A fitted model's guesses for real and hypothetical materials (not calculations).

We ran ML-r2SCAN+rVV10 on TiPdSn (space group F-43m) and found that its bulk modulus B is 135 GPa.
We ran ML-r2SCAN with HSE06's shift on amorphous antimony-tellurium-selenium (14 at.% Sb, 20 at.% Te and 66 at.% Se) (remark: a learned potential made the glass; this method failed a lab check) and found that its predicted band gap energy by the Tauc method is 0.9 eV.
We ran ML-r2SCAN+rVV10 on cubic strontium oxide (100) on NaCl-type lutetium nitride (100), coincidence cell 2 (remark: this method failed a lab check) and found that its W_sep is 0.7 J/m2.
We ran ML-r2SCAN+rVV10 on orthorhombic copper diselenide (001) on rhombohedral RbLuSe2(10-14) (remark: this method failed a lab check) and found that its W_sep is 0.5 J/m2.